# Estimates from a network trained on simulations (not simulated directly)

| crystal | method | remark | Young modulus [GPa] |
|---|---|---|---|
| a-P-Al-Sn-O (cation ratio P:Al:Sn = 61:32:7) | ML-r²SCAN+rVV10 | a learned potential made the glass | 63 |
| iron-lanthanum-boron metallic glass (74 at.% Fe, 6 at.% La and 20 at.% B) | ML-DFT (r2SCAN) | a learned potential made the glass; the modulus is about 15% above a fully relaxed glass's | 135 |
| a-Sn-Al-Zr-O (cation ratio Sn:Al:Zr = 64:28:8) | ML-r²SCAN+rVV10 | a learned potential made the glass | 141 |
| amorphous P73Si15Fe12 oxide | ML-r²SCAN+rVV10 | a learned potential made the glass | 58 |
| amorphous Sc70Ti16Au14 oxynitride with 16% N | ML-r²SCAN+rVV10 | a learned potential made the glass | 131 |
| a-In-Sn-Mg-Ge-O (cation ratio In:Sn:Mg:Ge = 60:28:7:5) | ML-r²SCAN+rVV10 | a learned potential made the glass | 113 |
| a-Si:H (41 at.% H, density 1.916 g/cm³) | ML-r²SCAN+rVV10 | a learned potential made the glass | 60 |
| a-Zn-Si-O (cation ratio Zn:Si = 62:38) | ML-r²SCAN+rVV10 | a learned potential made the glass | 79 |
| amorphous Si89Al5Fe6 oxide | ML-r²SCAN+rVV10 | a learned potential made the glass | 69 |
| zirconium-tantalum-copper metallic glass (78 at.% Zr, 17 at.% Ta and 5 at.% Cu) | ML-DFT (r2SCAN) | a learned potential made the glass; the modulus is about 15% above a fully relaxed glass's | 69 |
| amorphous As36Te34Se30 | ML-r²SCAN+rVV10 | a learned potential made the glass | 17.1 |
| amorphous Si97Al3 oxynitride with 71% N | ML-r²SCAN+rVV10 | a learned potential made the glass | 210 |